Learned estimates of DFT results (not calculations)

Crystal  Symmetry  Functional  Predicted band gap [eV]
NaAlCuTeO6  Pc  ML-HSE06 hybrid DFT  3.55
Sn₂Ni₂ZrHf  #6  ML-HSE06 hybrid DFT  0.52
Rb₃KClF₃  #146  an ML model of an optimally tuned hybrid with spin-orbit coupling  9.62
ordered Sn₀.₅Ge₀.₅S  #26  ML-DD-RSH-CAM with spin-orbit coupling  1.36